D019 Ti3Al(10-10)/tetragonal CdSnP2(110) Schottky contact, lattice match 2 by ML-r2SCAN+rVV10 with HSE06 band edges (remark: this method failed a lab check) -> n-type Schottky barrier 0.35 eV
P-3m1 PtTe2(0001) on Cmcm AgCuS(001) by ML-r2SCAN+rVV10 with HSE06 band edges (remark: this method failed a lab check) -> n-type Schottky barrier 0.82 eV
face-centered cubic Rh(110)/cubic Pr2O3(110) Schottky contact by ML-r2SCAN+rVV10 with HSE06 band edges (remark: this method failed a lab check; 4f levels left out) -> n-type Schottky barrier 1.83 eV
hexagonal Zr(10-11)/tetragonal BaWO4(001) Schottky contact by ML-r2SCAN+rVV10 with HSE06 band edges (remark: this method failed a lab check) -> n-type Schottky barrier 1.08 eV
Pmmn Cu3Al(021) on Fm-3m NiO(100) by ML-r2SCAN+rVV10 with HSE06 band edges (remark: this method failed a lab check) -> n-type Schottky barrier 2.48 eV
B2 LiTl(110)/rhombohedral Al2O3(11-23) Schottky contact by ML-r2SCAN+rVV10 with HSE06 band edges (remark: this method failed a lab check) -> n-type Schottky barrier 3.66 eV
Pm-3n V3Sn(100) on P42/mnm MgF2(101) by ML-r2SCAN+rVV10 with HSE06 band edges (remark: this method failed a lab check) -> n-type Schottky barrier 2.54 eV
orthorhombic YGe(001)/cubic InP(100) Schottky contact by ML-r2SCAN+rVV10 with HSE06 band edges (remark: this method failed a lab check) -> n-type Schottky barrier 0.42 eV
cubic CoSi2(111)/cubic C(111) Schottky contact, lattice match 2 by ML-r2SCAN+rVV10 with HSE06 band edges (remark: this method failed a lab check) -> n-type Schottky barrier 4.40 eV
fcc Cu(110)/orthorhombic AlGaN2(110) [wurtzite (10-10)] Schottky contact, lattice match 2 by ML-r2SCAN+rVV10 with HSE06 band edges (remark: this method failed a lab check) -> n-type Schottky barrier 2.08 eV
hexagonal SrPd5(0001)/trigonal SrSb2O6(11-20) Schottky contact by ML-r2SCAN+rVV10 with HSE06 band edges (remark: this method failed a lab check) -> n-type Schottky barrier 1.29 eV
I4/mmm La2BiO2(103) on P-4m2 InGaAs2(100) [zincblende (110)] by ML-r2SCAN+rVV10 with HSE06 band edges (remark: this method failed a lab check) -> n-type Schottky barrier 0.14 eV
orthorhombic NiSi(001)/trigonal Er2O2Se(01-11) Schottky contact by ML-r2SCAN+rVV10 with HSE06 band edges (remark: this method failed a lab check; 4f levels left out) -> n-type Schottky barrier 1.06 eV
P6/mmm ThNi2(10-11) on P-1 Ca2V2O7(001) by ML-r2SCAN+rVV10 with HSE06 band edges (remark: this method failed a lab check) -> n-type Schottky barrier 0.53 eV
cubic LaZn(100)/monoclinic V2O5(001) Schottky contact by ML-r2SCAN+rVV10 with HSE06 band edges (remark: this method failed a lab check) -> n-type Schottky barrier 0.16 eV
Fd-3m MgCu2(100) on Pnma GeSe(001) by ML-r2SCAN+rVV10 with HSE06 band edges (remark: this method failed a lab check) -> n-type Schottky barrier 0.80 eV